Estimates, from a fitted model

For each compound: ML-estimated enthalpy of formation [eV/atom]; ML-estimated bulk modulus K [gigapascals]; ML-estimated thermal conductivity [W/(m K)]; ML-estimated shear modulus μ [GPa]
AuS, -0.04 34.7 4.08 14.0
Ti₀.₇₇Hf₀.₂₃O₂, -3.38 180 3.00 85
Pr₀.₉₈Nd₀.₀₂CoO₂.₉₈₅, -2.57 166 4.31 87
TlCuSb, -0.02 51 13.3 20.4
Ce₃Ge₆Mn₄, -0.61 91 2.32 53
NaTl₃Se₂ (space group P2₁/c, No. 14), -0.54 22.2 0.458 10.2
Li3GaH6, -0.22 23.9 2.96 21.3
Cs5Cl9, -1.71 10.6 0.64 4.31
ZnSn, -0.02 54 64 18.5
Co₄Sb₂O₉, -1.49 169 5.5 64
Cu₂ZrO₄, -2.07 146 3.79 61
Mn₂Te₃S₈, -0.32 24.5 1.63 15.0
Na2S3, -0.84 21.3 1.68 11.7
NaLiZnO₂, -1.84 75 4.86 42.9
Ce₄Al₃, -0.43 46.2 1.34 25.0
HoEuO₃, -3.73 150 4.06 70